Output of a DFT surrogate for known or invented materials

Calculations on Na3PaNp2Se6 (C2/m) with ML-HSE06 hybrid DFT yield an estimated band gap of 0.00 eV.
With ML-HSE06 hybrid DFT, we obtain for Sr3GaSb (C2/m) an estimated band gap of 0.00 eV.
Calculations on MnPdF6 (R-3) with ML-HSE06 hybrid DFT yield an estimated band gap of 2.06 eV.
With ML-HSE06 hybrid DFT, we obtain for BaRuSbO6 (P312) an estimated band gap of 2.68 eV.